SrYAuS3 [Cmcm, #63]
functional: ML-HSE06 hybrid DFT
predicted electronic band gap: 2.47 eV

RbLi3Pd2F12 [R-3c, #167]
functional: ML-GW (G0W0@r²SCAN)
predicted electronic band gap: 6.04 eV

Cu2MoO6 [Pbcn, #60]
functional: ML-HSE06 hybrid DFT
predicted electronic band gap: 1.66 eV

Ba4Bi9Sb5SeS18 [Pnma]
functional: ML-HSE06 hybrid DFT
predicted electronic band gap: 1.45 eV

Ba24SnNb15O64 [R3m, #160]
functional: ML-HSE06 hybrid DFT
predicted electronic band gap: 0.00 eV

Cd(OH)Cl [R-3m, #166]
functional: ML-HSE06 hybrid DFT
predicted electronic band gap: 3.68 eV

BaSrTc2N2 [C2221, #20]
functional: ML-HSE06 hybrid DFT
predicted electronic band gap: 0.00 eV

Sr2YMg2Bi2H5 [P-1]
functional: ML-HSE06 hybrid DFT
predicted electronic band gap: 1.30 eV

NdInO3 [P63/mmc, #194]
functional: ML-HSE06 hybrid DFT
remark: 4f levels left out
predicted electronic band gap: 3.54 eV

CsYP2O7 [P21/c, #14]
functional: ML-G0W0 with spin-orbit coupling
predicted electronic band gap: 8.67 eV

Li6InN3 [P63/m]
functional: ML-HSE06 hybrid DFT
predicted electronic band gap: 2.06 eV

OsO2Br2 [I4/mmm, #139]
functional: ML-HSE06 hybrid DFT
predicted electronic band gap: 0.06 eV

Zr7Ga5Cu2Ru6 [I4/mmm, #139]
functional: ML-HSE06 hybrid DFT
predicted electronic band gap: 0.00 eV

LiAlS2O8 [P21, #4]
functional: ML-HSE06 hybrid DFT
predicted electronic band gap: 8.00 eV

CaAg2Te2 [P-3m1, #164]
functional: an ML model of an optimally tuned hybrid with spin-orbit coupling
predicted electronic band gap: 1.87 eV

ZrZnGa2BiTe3As5 [Pc]
functional: ML-DD-RSH-CAM with spin-orbit coupling
predicted electronic band gap: 0.64 eV

Lu2Zr2O5Po2 [I4/mmm, #139]
functional: ML-HSE06 hybrid DFT
predicted electronic band gap: 1.13 eV

Rb3Li4TlS4 [R-3m, #166]
functional: ML-HSE06 hybrid DFT
predicted electronic band gap: 2.95 eV

La2Ce2SnTe3 [I4/mmm]
functional: ML-HSE06 hybrid DFT
predicted electronic band gap: 0.00 eV

AgBe2GeTe4 [I-4, #82]
functional: ML-HSE06 hybrid DFT
predicted electronic band gap: 0.00 eV

Sn16Se31 [P1, #1]
functional: ML-HSE06 hybrid DFT
predicted electronic band gap: 0.96 eV

SrAgZnF7 [P21/c, #14]
functional: ML-HSE06 hybrid DFT
predicted electronic band gap: 2.65 eV

CuZrNS [R-3m, #166]
functional: ML-HSE06 hybrid DFT
predicted electronic band gap: 1.61 eV

rhodonite (CaMn4Si5O15)
functional: ML-HSE06 hybrid DFT
predicted electronic band gap: 4.36 eV

Ba3AlN3 [C2/m]
functional: ML-HSE06 hybrid DFT
predicted electronic band gap: 1.89 eV

CaThO3 [Cmcm, #63]
functional: ML-HSE06 hybrid DFT
predicted electronic band gap: 4.86 eV

YSc3O6 [Ia-3]
functional: ML-HSE06 hybrid DFT
predicted electronic band gap: 5.46 eV

InAl15C8S8 [P21, #4]
functional: ML-HSE06 hybrid DFT
predicted electronic band gap: 3.10 eV

BBi3O6 [P-4, #81]
functional: ML-HSE06 hybrid DFT
predicted electronic band gap: 3.32 eV

CsNp2CuS4 [Pna21]
functional: ML-HSE06 hybrid DFT
predicted electronic band gap: 1.47 eV

MgTiO2F2 [Pc, #7]
functional: ML-HSE06 hybrid DFT
predicted electronic band gap: 4.72 eV

HfZrP2I2 [Pmm2, #25]
functional: ML-HSE06 hybrid DFT
predicted electronic band gap: 0.35 eV